| Crystal | Functional | Result |
|---|---|---|
| orthorhombic Ba2ZnSb2 (011) on top of tetragonal BaTiO3 (210) | ML-r2SCAN+rVV10 with HSE06 band edges | valence band offset of Ba2ZnSb2 with respect to BaTiO3 3.15 eV |
| rhombohedral AgScO2 (0001) on top of rhombohedral NiBr2 (0001) | ML-r2SCAN+rVV10 with HSE06 band edges | valence band offset of AgScO2 with respect to NiBr2 1.75 eV |